These calculated values have been blurred a little, so none is exact.

Estimated shift of the band offsets (Al0.25Ga0.75N less GaN) for tellurium occupying the nitrogen site at the boundary between the Al₀.₂₅Ga₀.₇₅N layer and the underlying GaN(0001) (2.85 x 10^14 cm^-2) (approximate r2SCAN): about 0.15 eV.
Our approximate r2SCAN estimate of the top of the highest hop in which the guest moves for migration of the Si_Mo–V_Mo pair in Mo is about 0.51 eV.
Estimated conduction offset (film less substrate) for P63/mmc Al5C3N(0001) on F-43m InAs(111)A (approximate r²SCAN+rVV10 with HSE06 band edges): about 0.96 eV.
Result for a defect pair of a missing In atom and a Sn atom occupying an In lattice site in CuAu-I ordered In₀.₅Ga₀.₅As (modeled as an ordered alloy) (remark: Sn_In–v_In can rearrange into a lower defect), approximate HSE06 level, transition level below conduction band (-1/-2): 0.1 eV.
We report the approximate HSE06 binding energy (positive if they attract) (between neutral defects) for a defect pair of interstitial Be and an As atom occupying a N lattice site in GaN (remark: the host may rearrange around As_N–Be_i(0)) as 0.4 eV.
In the case of P for Si in plane 2 (site 4, with 3 Ti and 3 Si as neighbours) at a contact of amorphous Ti0.50Si0.50 on Si, sample 17, the shift of the electron barrier from approximate HSE06 with spin–orbit coupling is -0.38 eV.
According to approximate r2SCAN, the energy relative to the main interface site (in place of Ga, in the fifth atomic layer of GaN) for interfacial Al occupying Ga or In lattice sites in the In₀.₂₅Ga₀.₇₅N/GaN(0001) heterostructure (2.85 x 10^14 cm^-2) equals about 0.1 eV.
If you need the partition energy (inside Si0.5Ge0.5 less inside Si) for Al in place of Ge or Si at the interface of Si0.5Ge0.5 on Si(110) (1.19×10¹⁴ per cm²) (remark: the alloy is an ordered stand-in), approximate HSE06 gives -0.29 eV.
Question: For migration of the F_O–V_O pair in tetragonal ZrO₂ (+3 charge state) (remark: The guest and the vacancy have formal charges of one sign, so they may repel, and be kept together only by the definition), what is the upper bound on the migration barrier (in all three dimensions) in approximate r2SCAN? Answer: 0.8 eV.
The hole barrier for hexagonal Hf(0001) on orthorhombic InVO₄(010) (remark: this method failed a lab check: a barrier's change between two metals on one substrate), according to approximate r²SCAN+rVV10 with HSE06 band edges, is 3.35 eV.
The approximate r²SCAN (VASP, relaxed) result for the shift of the electron barrier of the in-film Se-on-Si substitution with 7 Ti and 1 Si neighbours at the a-Ti₀.₅₀Si₀.₅₀-on-Si contact (site 15, wide sample 6) is about 0.1 eV.
[approximate HSE06] The binding energy (positive if they attract) (between neutral defects) for a defect pair of a Si atom occupying an In lattice site and a P antisite on the In site in InP is about 0.56 eV.
The electron barrier from the first layer into the second obtained with approximate HSE06 with spin–orbit coupling for the junction between GaP₀.₀₆₂₅Sb₀.₉₃₇₅ and AlP₀.₁₂₅Sb₀.₈₇₅, (001) orientation, at the in-plane lattice constant of InP is about -0.29 eV.
With the approximate PBE0 functional, the binding energy (positive if they attract) (N_O(+1) + Zr_Sc(+1) → N_O–Zr_Sc(+2)) for a defect pair of a Zr atom occupying a Sc lattice site and a N atom occupying an O lattice site in cubic Sc₂O₃ (Ia3̄) works out to -0.2 eV.
